{"formula": "amorphous 37Ga₂O₃-34Bi₂O₃-29Ta₂O₅ (mol%)", "xc": "ML-r2SCAN with HSE06's shift", "remark": "a learned potential made the glass; this method failed a lab check", "predicted optical gap E_opt from Tauc extrapolation [eV]": 4.06}
{"formula": "amorphous Y₄Se₃₇Sc₅₉", "xc": "ML-r2SCAN with HSE06's shift", "remark": "a learned potential made the glass; this method failed a lab check", "predicted optical gap E_opt from Tauc extrapolation [eV]": 2.80}
{"formula": "amorphous Al82Cu18 oxide", "xc": "ML-r2SCAN with HSE06's shift", "remark": "a learned potential made the glass; this method failed a lab check", "predicted optical gap E_opt from Tauc extrapolation [eV]": 4.24}
{"formula": "amorphous 48.1SiO₂-36.1TiO₂-9.3Ga₂O₃-6.6ZrO₂ (mol%)", "xc": "ML-r2SCAN with HSE06's shift", "remark": "a learned potential made the glass; this method failed a lab check", "predicted optical gap E_opt from Tauc extrapolation [eV]": 4.52}
{"formula": "amorphous Hf51Al45Ta4 oxide", "xc": "ML-r2SCAN with HSE06's shift", "remark": "a learned potential made the glass; this method failed a lab check", "predicted optical gap E_opt from Tauc extrapolation [eV]": 5.43}
{"formula": "amorphous Zr₀.₆₄Hf₀.₃₆O₀.₈N₀.₈", "xc": "ML-r2SCAN with HSE06's shift", "remark": "a learned potential made the glass; this method failed a lab check", "predicted optical gap E_opt from Tauc extrapolation [eV]": 3.03}
{"formula": "amorphous Ta₂₉As₁₇Te₅₄", "xc": "ML-r2SCAN with HSE06's shift", "remark": "a learned potential made the glass; this method failed a lab check", "predicted optical gap E_opt from Tauc extrapolation [eV]": 1.32}
{"formula": "amorphous 37.9P₂O₅-62.1ZrO₂ (mol%)", "xc": "ML-r2SCAN with HSE06's shift", "remark": "a learned potential made the glass; this method failed a lab check", "predicted optical gap E_opt from Tauc extrapolation [eV]": 5.70}